Estimated by a model fitted to DFT

Calculations on indium phosphide (110) covered by Nb<sub>4</sub>O<sub>5</sub>(100) with ML-predicted r2SCAN+rVV10 (remark: this method failed a lab check: work of separation) yield an ideal work of separation (W<sub>sep</sub>) of 2.13 J m-2. Calculations on K<sub>3</sub>OI(110) covered by TaIr<sub>3</sub>(110) with ML-predicted r2SCAN+rVV10 (remark: this method failed a lab check: work of separation) yield an ideal work of separation (W<sub>sep</sub>) of 0.63 J m-2. Calculations on a gallium(010) coating on aluminum fluoride (01−12) with ML-predicted r2SCAN+rVV10 (remark: this method failed a lab check: a work of adhesion's change between two substrates) yield a separation work of 0.33 J m-2. With ML-predicted r2SCAN+rVV10, we obtain for magnesium telluride (11-20) covered by Gd<sub>2</sub>BiO<sub>2</sub>(001) (remark: this method failed a lab check: work of separation) an ideal work of separation (W<sub>sep</sub>) of 1.15 J m-2. With ML-predicted r2SCAN+rVV10, we obtain for gallium arsenate (0001) covered by indium(101) (remark: this method failed a lab check: work of separation) an ideal work of separation (W<sub>sep</sub>) of 1.23 J m-2. Calculations on PaAs<sub>2</sub>(001) covered by yttrium dihydride (110) with ML-predicted r2SCAN+rVV10 yield an ideal work of separation (W<sub>sep</sub>) of 1.39 J m-2. With ML-predicted r2SCAN+rVV10, we obtain for trivanadium silicide (100) covered by gold(111) an ideal work of separation (W<sub>sep</sub>) of 3.15 J m-2. Calculations on Ni<sub>3</sub>Sn<sub>4</sub>(100) covered by Co<sub>2</sub>FeAl(100) with ML-predicted r2SCAN+rVV10 yield an ideal work of separation (W<sub>sep</sub>) of 3.59 J m-2. With ML-predicted r2SCAN+rVV10, we obtain for yttrium fluoride (010) covered by antimony trisulfide (100) an ideal work of separation (W<sub>sep</sub>) of 0.29 J m-2. With ML-predicted r2SCAN+rVV10, we obtain for LuPd(110) covered by MgPd(100) an ideal work of separation (W<sub>sep</sub>) of 3.21 J m-2. Calculations on boron suboxide (0001) covered by titanium silicon carbide (0001) with ML-predicted r2SCAN+rVV10 (remark: this method failed a lab check: work of separation) yield an ideal work of separation (W<sub>sep</sub>) of 4.86 J m-2. With ML-predicted r2SCAN+rVV10, we obtain for HgCdO<sub>2</sub>(11-1) covered by calcium magnesium nitride (10-11) an ideal work of separation (W<sub>sep</sub>) of 1.64 J m-2. With ML-predicted r2SCAN+rVV10, we obtain for erbium oxyselenide (0001) covered by strontium titanate (100) an ideal work of separation (W<sub>sep</sub>) of 1.34 J m-2. With ML-predicted r2SCAN+rVV10, we obtain for dysprosium oxytelluride (103) covered by tin monosulfide (100) an ideal work of separation (W<sub>sep</sub>) of 0.53 J m-2. With ML-predicted r2SCAN+rVV10, we obtain for Fm-3m Co(100) on F-43m NbRuSb(100) (remark: this method failed a lab check: work of separation) an ideal work of separation (W<sub>sep</sub>) of 2.86 J m-2. Calculations on beryllium telluride (110) covered by copper(I) sulfide (101) with ML-predicted r2SCAN+rVV10 yield an ideal work of separation (W<sub>sep</sub>) of 0.48 J m-2. With ML-predicted r2SCAN+rVV10, we obtain for tantalum dioxide (100) covered by Zr<sub>3</sub>O(11-23) an ideal work of separation (W<sub>sep</sub>) of 2.7 J m-2. With ML-predicted r2SCAN+rVV10, we obtain for ScNiSb(110) covered by calcium chloride (010) an ideal work of separation (W<sub>sep</sub>) of 1.18 J m-2. Calculations on P4/mbm Hf3Ge2(111) on P6422 TaSi2(10-10) with ML-predicted r2SCAN+rVV10 yield an ideal work of separation (W<sub>sep</sub>) of 3.74 J m-2. With ML-predicted r2SCAN+rVV10, we obtain for Pm-3m PaIr3(111) on Fddd Ag2SO4(001) (remark: this method failed a lab check: work of separation) an ideal work of separation (W<sub>sep</sub>) of 2.24 J m-2. Calculations on Fm-3m MnSe(100) on Cmcm CaSO4(001) with ML-predicted r2SCAN+rVV10 yield an ideal work of separation (W<sub>sep</sub>) of 0.38 J m-2. With ML-predicted r2SCAN+rVV10, we obtain for I4/mcm Hf2Si(101) on Cmcm BaPd(111) an ideal work of separation (W<sub>sep</sub>) of 2.25 J m-2. With ML-predicted r2SCAN+rVV10, we obtain for P4/mmm MnIr(110) on Pm-3m TmAu(110) an ideal work of separation (W<sub>sep</sub>) of 3.34 J m-2. With ML-predicted r2SCAN+rVV10, we obtain for P6/mmm YSi2(10-11) on Fm-3m Ca(100) an ideal work of separation (W<sub>sep</sub>) of 1.72 J m-2. With ML-predicted r2SCAN+rVV10, we obtain for magnesium ditelluride (110) covered by nickel monoaluminide (110) (remark: this method failed a lab check: work of separation) an ideal work of separation (W<sub>sep</sub>) of 1.34 J m-2. With ML-predicted r2SCAN+rVV10, we obtain for CaAg(001) covered by TmAu(110) an ideal work of separation (W<sub>sep</sub>) of 1.71 J m-2. With ML-predicted r2SCAN+rVV10, we obtain for dicalcium silicide (001) covered by Mo<sub>3</sub>Ge(100) (remark: this method failed a lab check: work of separation) an ideal work of separation (W<sub>sep</sub>) of 2.27 J m-2. Calculations on Ru(0001) on TiO2(100) (rutile structure) with ML-predicted r2SCAN+rVV10 (remark: this method failed a lab check: a work of adhesion's change between two substrates) yield a separation work of 1.32 J m-2. With ML-predicted r2SCAN+rVV10, we obtain for ZnPdF<sub>6</sub>(0001) covered by Ta<sub>2</sub>Ni(110) (remark: this method failed a lab check: work of separation) an ideal work of separation (W<sub>sep</sub>) of 6.73 J m-2. With ML-predicted r2SCAN+rVV10, we obtain for R-3c Ti2O3(0001) on Fm-3m Pb(110) an ideal work of separation (W<sub>sep</sub>) of 1.36 J m-2. Calculations on an iron(110) coating on lanthanum aluminate (10−10) with ML-predicted r2SCAN+rVV10 (remark: this method failed a lab check: a work of adhesion's change between two substrates) yield a separation work of 1.27 J m-2. Calculations on TaRu(110) covered by tantalum nitride (11-20) (P-6m2) with ML-predicted r2SCAN+rVV10 yield an ideal work of separation (W<sub>sep</sub>) of 4.4 J m-2.